Estimates, from a fitted model

Columns: ML-estimated Debye temperature [K]; ML-estimated tensile modulus [gigapascals]; ML-estimated bulk modulus K [gigapascals]; ML-estimated formation enthalpy [eV/atom]; ML-estimated highest Γ-point phonon frequency [cm⁻¹]
AuI<sub>2.95</sub>Bi<sub>0.05</sub> is 104 18 13.6 -0.08 180
V4B3 is 878 470 254 -0.75 790
MgPt<sub>4</sub>Yb (F-43m) is 235 180 176 -0.84 270
P<sub>4</sub>Pt<sub>7</sub>Tb<sub>3</sub> (C2/m) is 240 140 171 -1.10 370
Cd<sub>2</sub>Ge (Fm-3m) is 230 65 59 0.01 140
B<sub>3</sub>RhV is 703 390 263 -0.57 830
V0.26Ta0.74 is 253 160 185 -0.02 260
Au<sub>0.52</sub>Pt<sub>0.48</sub>Te<sub>2</sub> is 187 68 52 -0.17 170
RuSnY is 289 140 108 -0.63 230
Co<sub>8</sub>Dy<sub>3</sub>HfTe<sub>8</sub> is 233 90 65 -0.64 270
NdReNbTa is 205 120 131 -0.08 240
InSiS is 252 57 37.5 -0.54 460
Mg(YSn)6 is 275 100 65 -0.81 220
CCr<sub>2</sub>Ni<sub>2</sub>Y is 404 180 158 -0.30 580
Ca2Si5Os3 is 342 180 147 -0.55 460
Mn0.26Ni0.74 is 452 220 162 -0.16 290